Rough figures, taken from calculations and perturbed at random.

The migration barrier (in all three dimensions) obtained with approximate HSE for vacancy-mediated selenium diffusion on the silicon sublattice in Si (q = +1, unpaired electrons: 1) (remark: The lowest form's or the saddle's largest moves, in the smaller cell and then in HSE06, add up to over 0.8 Å, so HSE06's value is less sure) is about 2.07 eV.
The approximate HSE result for the migration barrier (within the (0 0 1) plane) of P migration by the interstitial mechanism in BN (P63/mmc, hexagonal, charge +1, unpaired electrons: 2) is about 0.11 eV.
Question: For interstitial iron (Feᵢ) diffusion in orthorhombic Si₂N₂O (q = +2, unpaired electrons: 4), what is the migration barrier (along [0 0 1]) in approximate r²SCAN? Answer: about 0.62 eV.
If approximate HSE is used for interstitial carbon (Cᵢ) diffusion in rutile TiO₂ (q = +4), the resulting migration barrier (along [0 0 1]) is 0.5 eV.
